| Crystal | Symmetry | Theory | Debye temperature [K] |
|---|---|---|---|
| Cu2ScAu | Fm-3m, cubic | ML-DFT (r2SCAN) | 248 |
| Y2GeSe | Pmmn, orthorhombic | ML-DFT (r2SCAN) | 337 |
| Ru2ZrCu3 | P4/mmm, tetragonal | ML-DFT (r2SCAN) | 344 |
| Sc5AsS5 | C2/m | ML-DFT (r2SCAN) | 500 |
| YCuPd2 | I4/mmm, tetragonal | ML-DFT (r2SCAN) | 286 |
| In5Al2P | I4/mcm | ML-DFT (r2SCAN) | 155 |
| In3Au2AlNd2Ca | Amm2, orthorhombic | ML-DFT (r2SCAN) | 226 |
| SnAl4CaSi4O16 | P-3, trigonal | ML-r²SCAN+rVV10 | 534 |
| MoSe2F | C2/m | ML-r²SCAN+rVV10 | 235 |
| InRuNiSc | Pmmm, orthorhombic | ML-DFT (r2SCAN) | 391 |
| Ni4PdIr5 | P4/mmm | ML-DFT (r2SCAN) | 400 |
| FeAlS3 | R3m, rhombohedral | ML-r²SCAN+U | 366 |